Values estimated by a neural network

With ML-r2SCAN, we obtain for the (001) surface of Li2Ge7Se12 (space group C2/m) a work function φ of 5.48 eV. Calculations on CaTcF<sub>6</sub> (space group P312) with ML-r2SCAN yield a high-frequency dielectric constant of 2.25. With ML-r2SCAN, we obtain for NaLaP<sub>4</sub>O<sub>12</sub> (space group P3) (remark: without LO-TO splitting) a maximum zone-center phonon frequency (no LO-TO splitting) of 1294 cm⁻¹. With ML-r2SCAN, we obtain for LaMgAsO (space group P4/nmm) an effective mass of holes of 0.63 m_0. Calculations on MgCdAs<sub>4</sub> (space group F222) with ML-r2SCAN yield a m<sub>e</sub>* of 0.208 m_0. With ML-r2SCAN, we obtain for Cs<sub>8</sub>Ti<sub>3</sub>Pt<sub>2</sub>O<sub>14</sub> (space group P-3) a r2SCAN-calculated ε<sub>inf</sub> of 3.43. With ML-r²SCAN+rVV10, we obtain for C2H4AlCl4Cu (space group Pna21) an effective mass of holes of 16.5 m_0. With ML-r2SCAN, we obtain for the Li–W antisite pair in LiNbWO<sub>6</sub> (space group P1) (charge: 0) a site-exchange energy for two neighboring atoms of 2.36 eV. With ML-r2SCAN, we obtain for the (3 1 0) surface plane of Zr<sub>4</sub>TiN<sub>5</sub> (space group I4/m) a specific surface energy of 1.54 J m-2. Calculations on Cd<sub>5</sub>In<sub>6</sub>Ga (space group Immm) with ML-r2SCAN yield a formation energy from the elements of 0.04 eV atom⁻¹. Calculations on the (114) surface of Mg3Rh2Al3 (space group Cmcm) with an ML model of the study of adsorption in HSE06+D4 (starting from r²SCAN's structures) yield a HSE06+D4 adsorption energy of fluorine of -2.27 eV. With ML-r2SCAN, we obtain for a stack with a mixed oxide of gallium (50%) and protactinium (50%) between amorphous SiO<sub>2</sub> and amorphous HfO<sub>2</sub> (remark: a learned potential made the glass; this method failed a lab check; the HfO2 is largely crystalline) a ΔVt of -0.034 V. Calculations on TlCr<sub>2</sub>PaO<sub>8</sub> (space group C2/m) with ML-HSE06 yield an estimated VBM–CBM gap of 2.20 eV. With ML-HSE06 on a learned potential's paths, we obtain for O<sub>i</sub> diffusion in Ca<sub>3</sub>MnO<sub>4</sub> (space group C2/m) (ion charge: -2, path: the easiest) a migration barrier of 0.71 eV. With ML-r²SCAN+rVV10 with HSE06 band edges, we obtain for F-43m AlP(111)B on Pm-3m SrTiO3(110), fit 2 a VBO (AlP − SrTiO<sub>3</sub>) of 2.28 eV. Calculations on the (1 1 0) surface plane of CsAgMoS<sub>4</sub> (space group P4/n) (from the bulk band edges) with ML-HSE06 yield a VBM depth below vacuum of 5.55 eV.